compound, symmetry, case, functional, remark, ε(0/+1) − Ev [eV]
BiO4V, "P2_1/c, monoclinic", H in an interstitial position (H_i), ML-r²SCAN with HSE06 band edges, further charges may be stable, 2.63